Calculated results with some random noise added

| Compound | Space group | System | Theory | Remark | Result |
|---|---|---|---|---|---|
| ZB gallium arsenide | - | (As_Ga + V_Ga) complex | approximate HSE06 | As_Ga–v_Ga can rearrange into a lower defect | transition level above valence band (0/-1) 0.38 eV |
| Si2N2O (disilicon dinitride oxide) | Cmc2_1, No. 36 | (F_O + H_i) complex | approximate HSE06 | the host may rearrange around F_O–H_i(0) | transition level above valence band (0/-2) 5.39 eV |
| monoclinic hafnium oxide | P2_1/c, No. 14 | (La_Hf + Nb_Hf) complex | approximate HSE06 | - | transition level above valence band (+1/0) 0.6 eV |
| β-silicon nitride | - | (Mg_Si + Ti_Si) complex | approximate HSE06 | the host may rearrange around Mg_Si–Ti_Si(+1) | transition level above valence band (+1/0) -0.07 eV |
| α-quartz SiO2 | P3221 | Al on Si's site next to S on O's site | approximate HSE06 | Al_Si–S_O(+3) may not be converged | transition level above valence band (+3/+2) 1.15 eV |
| wurtzite aluminum nitride | - | (C_N + V_Al) complex | approximate HSE06 | C_N–v_Al(-4) may not be converged; C_N–v_Al can rearrange into a lower defect | transition level above valence band (-3/-4) 4.7 eV |
| α-alumina | - | (Mg_Al + N_O) complex | approximate HSE06 | - | transition level above valence band (0/-1) 2.12 eV |
| monoclinic gallium oxide | - | Ca_Ga center | approximate HSE06 | - | transition level above valence band (0/-1) 0.76 eV |
| zincblende Si0.5Ge0.5 | - | (P_Ge + P_Si) complex, chemically ordered alloy | approximate HSE06 | P_Ge–P_Si can rearrange into a lower defect | transition level above valence band (+1/0) 0.56 eV |
| wurtzite gallium nitride | - | (C_N + In_Ga) complex | approximate HSE06 | - | transition level above valence band (0/-1) 1.19 eV |
| C | Fd-3m | S on C's site next to Sn on C's site | approximate HSE06 | S_C–Sn_C(-1) has rearranged away from the named sites; the host may rearrange around S_C–Sn_C(-1); S_C–Sn_C(-1) may not be converged; S_C–Sn_C(-2) has rearranged away from the named sites; the host may rearrange around S_C–Sn_C(-2); S_C–Sn_C(-2) may not be converged | transition level above valence band (-1/-2) 5.07 eV |
| BN (boron nitride) | F-43m, No. 216 | (Mg_B + V_N) complex | approximate HSE06 | - | transition level above valence band (+2/+1) 0.22 eV |
| monoclinic zirconia | P2_1/c, No. 14 | (H_i + O_i) complex | approximate HSE06 | - | transition level above valence band (-1/-3) 4.4 eV |
| diamond-cubic germanium | Fd-3m, No. 227 | V_Ge center | approximate HSE06 | - | transition level above valence band (-3/-4) 0.77 eV |
| 4H-silicon carbide | - | (Mg_Si + V_Si) complex | approximate HSE06 | Mg_Si–v_Si(0) can rearrange into a lower defect; Mg_Si–v_Si can rearrange into a lower defect | transition level above valence band (+1/0) 1.16 eV |
| cassiterite (tin dioxide) | - | (Ta_Sn + V_Sn) complex | approximate HSE06 | the host may rearrange around Ta_Sn–v_Sn(0); Ta_Sn–v_Sn can rearrange into a lower defect | transition level above valence band (0/-2) 1.9 eV |
| HfZrO4 | Pc | Y on Hf's site next to a vacancy of O, an ordered alloy | approximate HSE06 | - | transition level above valence band (+1/0) 3.63 eV |
| zircon-type ZrSiO4 | - | Y_Zr center | approximate HSE06 | - | transition level above valence band (0/-1) 0.62 eV |
| cubic Y2O3 | Ia-3 | Zn on Y's site | approximate HSE06 | - | transition level above valence band (0/-1) 1.05 eV |
| 2H-MoS2 | P63/mmc | Cl on S's site next to N on S's site | approximate HSE06 | - | transition level above valence band (0/-1) 0.81 eV |
| HfSiO4 | I41/amd | Si on Hf's site next to Si on Hf's site | approximate HSE06 | Si_Hf–Si_Hf(+4) may not be converged | transition level above valence band (+4/+3) 0.31 eV |
| c-silicon | - | H_i center | approximate HSE06 | - | transition level above valence band (+1/-1) 0.09 eV |
| 2H-tungsten disulfide | - | (Cl_S + H_i) complex | approximate HSE06 | - | transition level above valence band (0/-1) 1.1 eV |
| bixbyite indium oxide | Ia-3, No. 206 | (Hf_In + W_In) complex | approximate HSE06 | Hf_In–W_In(+4) may not be converged | transition level above valence band (+4/+3) 2.26 eV |